Surrogate-model predictions

At the ML-DFT-HSE06 level, F on O's site next to Fe on Si's site in Si2N2O (Cmc21) shows a binding energy (F_O (q = 0) + Fe_Si (q = -1) ⇌ (F_O–Fe_Si) (q = -1), > 0 is attractive) of 2.53 eV.

According to ML-DFT-HSE06, In on the Zn site neighboring interstitial Te in ZnTe (No. 216) has a binding energy (In_Zn (q = +1) + Te_i (q = 0) ⇌ (In_Zn–Te_i) (q = +1), > 0 is attractive) of 0.17 eV.

At the ML-estimated DFT-HSE06 level, Ca on the Mo site neighboring Si on the S site in 2H-MoS2 (No. 194) shows a binding energy (Ca_Mo (q = 0) + Si_S (q = 0) ⇌ (Ca_Mo–Si_S) (q = 0), > 0 is attractive) of 1.48 eV.

According to ML-predicted DFT-HSE06, the O vacancy neighboring N in an interstitial position in α-quartz SiO2 (No. 154) has a binding energy (neutral pair from neutral constituents, > 0 is attractive) of 2.31 eV.

At the ML-estimated DFT-HSE06 level, Na on the Al site neighboring the O vacancy in alpha-Al2O3 shows a binding energy (Na_Al (q = -2) + V_O (q = +1) ⇌ (Na_Al–V_O) (q = -1), > 0 is attractive) of 1.97 eV.

According to estimated DFT-HSE06, Y on the Ga site neighboring Mn in an interstitial position in wurtzite GaN has a binding energy (Y_Ga (q = 0) + Mn_i (q = +2) ⇌ (Y_Ga–Mn_i) (q = +2), > 0 is attractive) of 0.23 eV.

According to ML-DFT-HSE06, I on O's site next to Sc on Hf's site in monoclinic HfO2 (P21/c) has a binding energy (I_O (q = -1) + Sc_Hf (q = -1) ⇌ (I_O–Sc_Hf) (q = -2), > 0 is attractive) of 0.45 eV.

At the ML-predicted DFT-HSE06 level, S on the Si site neighboring N in an interstitial position in 4H-SiC (No. 186) shows a binding energy (S_Si (q = +2) + N_i (q = 0) ⇌ (S_Si–N_i) (q = +2), > 0 is attractive) of 0.43 eV.